A fitted model's guesses for known or invented materials.

Q: What does ML-r2SCAN+rVV10 with HSE06 band edges give for Ba2ZnN2(110) contacted by Co2MnSi(111), lattice match 4 (remark: this method failed a lab check)?
A: The n-type SBH is -0.04 eV.

Q: What does ML-r2SCAN+U give for LiMgVZnFeF12 (Pmma, #51) (remark: without LO-TO splitting)?
A: The ω_max(Γ) is 680 cm-1.

Task: estimate the ML-r2SCAN with HSE06 band edges result for LaPt5 in contact with Si(100) (remark: this method failed a lab check).
Answer: n-type SBH 0.62 eV

Task: estimate the ML-r2SCAN+rVV10 result for the (10-10) surface of CaCd2F6 (P-6).
Answer: surface formation energy 0.88 J/m^2

Task: estimate the ML-r2SCAN+U result for U5TaO6 (P4_2/mmc, #131).
Answer: formation energy per atom -2.59 eV atom⁻¹

Q: What does ML-r2SCAN with HSE06 band edges give for Mg replacing Bi (MgBi) in SrBiO2Br (Cmcm, #63) (remark: further charges may be stable)?
A: The (0/-1) thermodynamic transition level above the valence band edge is 1.18 eV.

Q: What does ML-r2SCAN+rVV10 give for Ba6Ag2S5O10 (Pnma, #62)?
A: The estimated E_g is 2.43 eV.

Q: What does ML-r²SCAN give for Sn3Ga2 (I4/mmm, #139)?
A: The shear elastic modulus is 15.4 GPa.